Estimates, from a fitted model

# ML-estimated linear thermal expansion coefficient [10⁻⁶/K]; ML-estimated Debye temperature θ_D [K]; ML-estimated highest optical phonon frequency [cm⁻¹]
BaGeN2, 9 344 820
V5GeO2, 10 506 540
Pd9SnEu2Rb6S16, 20 184 400
Au0.06Cu0.94Ge2P3, 7.6 410 410
Mg13La (Fm-3c), 21 362 290
Y6SO12, 10 492 920
AlCsGeO4, 11 331 950
ScH2FO2, 10 477 2800
C0.92Co0.08, 5.8 893 1500
AgSmTe2, 14 184 150
Al4Ba3F18, 20 359 710
Sc2FCoSn2, 14 335 370
GdHf13, 6.6 227 150
Nd2Si2S7, 12 289 570
Sm0.92Gd0.08Be13, 8 863 870
BF12In4N (P2_1/c), 19 260 1100
Fe3BiB4O12, 7.6 497 1300
Na3LuS7Si2, 16 274 580
Fe1.9Mn0.1N0.721C0.159, 16 450 770
Ir0.8Fe0.2 (P6_3/mmc), 7.6 371 210
NaNb4O15Y3, 9 476 850
VBa5N5, 14 222 770
Na0.94Ti0.24Ni0.76O2, 14 510 620
Bi2CSe, 15 151 530